According to ML-DD-RSH-CAM with spin-orbit coupling, LaAgBeAs$_2$ (space group P2$_1$/m, no. 11) has an estimated band gap of 0.58 eV.
According to ML-r2SCAN+rVV10 with HSE06 band edges, the cubic ZnSe(110)/trigonal MgAl$_2$C$_2$(0001) interface has a valence offset (film less substrate) of -0.98 eV.
According to ML-r2SCAN+rVV10 with HSE06 band edges, P on the Cu site (P$_\text{Cu}$) in Li$_2$YCuP$_2$ (space group P3m1, no. 156) (remark: further charges may be stable) has a transition level above valence band (+1/0) of 0.25 eV.
At the ML-r2SCAN+rVV10 level, RbK2BAs2 (space group C2/c) shows a hole mass of 1.54 m_e.
According to ML-r2SCAN+rVV10, Th$_3$PaC$_4$ (space group P4/mmm, no. 123) has a shear modulus of 81 GPa.
At the ML-r2SCAN level, Sr$_2$MgAg$_2$ (space group C2/c, no. 15) shows a shear modulus of 13.0 GPa.
According to ML-r2SCAN+U, MnGeO$_4$·F$_2$O (space group C2/c, no. 15) (remark: without LO-TO splitting) has a highest zone-center phonon of 1130 cm-1.
According to ML-r2SCAN, amorphous Fe$_{69}$Co$_{24}$W$_7$ (at.%) (remark: a learned potential made the glass) has a formation energy of 0.16 eV/atom.
At the ML-HSE06 + SOC level, Si0.5625Ge0.4375/Ge on GaAs(001) (remark: this method failed a lab check) shows a hole barrier from the first layer into the second of -0.38 eV.
At the ML-r2SCAN level, a neutral vacant Ir site (Va$_\text{Ir}$) in CdIrO$_3$ (space group Cmcm, no. 63) (Ir-rich) shows a formation energy of 2.67 eV.
According to an ML model of a dielectric-dependent hybrid + SOC, β-Al$_{0.75}$Ga$_{1.25}$O$_3$/β-Al$_{0.25}$In$_{0.5}$Ga$_{1.25}$O$_3$, pseudomorphic on β-In$_{0.25}$Ga$_{1.75}$O$_3$(001) (remark: this method failed a lab check) has a hole barrier from the first layer into the second of -0.15 eV.
According to ML-r2SCAN, LiBeAsO$_4$ (space group I-4, no. 82) has an electronic permittivity by r2SCAN of 2.78.
At the ML-r2SCAN+rVV10 level, monolayer MoSSe (Se side down) on Ir(110) shows a unrelaxed work of separation of 1.68 J/m².
At the ML-r2SCAN level, Li4ZrIn6Al9 (space group R-3m) shows a bulk modulus of 61 GPa.
At the ML-PBE0 level, Li2Ba2TeO6 (space group R-3m) (remark: without LO-TO splitting) shows a highest zone-center phonon of 724 cm-1.
According to ML-r2SCAN, SrMgAgGa$_2$(010) (space group Imm2, no. 44) has an adsorption energy of OH by r2SCAN of -1.77 eV.
According to ML-HSE06, BaMgSe$_2$ (space group Pnma, no. 62) has an estimated band gap of 2.62 eV.
According to ML-r2SCAN on a learned potential's paths, Si migration by the interstitial mechanism in AlInSi16Ni6 (space group Amm2) (path: the easiest) has a migration barrier of 0.66 eV.
At the ML-HSE06 level, amorphous In50Sc39Si7Ti4 oxide (remark: a learned potential made the glass) shows an estimated gap with tail states of 4.06 eV.
According to ML-r2SCAN+rVV10, 2L-TaPb$_2$Te$_3$ (remark: this method failed a lab check) has a work of separation of 0.367 J/m².
According to ML-r2SCAN+rVV10, orthorhombic ZrSi(001) on hexagonal AlN(10-10) (remark: this method failed a lab check) has a work of separation of 2.04 J/m².
At the ML-r2SCAN+rVV10 level, amorphous Sn$_{0.92}$Hf$_{0.08}$O$_{0.32}$N$_{1.12}$ (remark: a learned potential made the glass) shows a density of 6.78 g/cm³.
According to ML-r2SCAN+rVV10, BeTh$_4$Ta$_2$F$_{12}$(010) (space group P-1, no. 2) has a surface energy of 0.54 J/m2.
According to ML-r2SCAN+U+rVV10, RbTl$_2$VBr$_6$ (space group R-3, no. 148) has an electron effective mass of 6.9 m_e.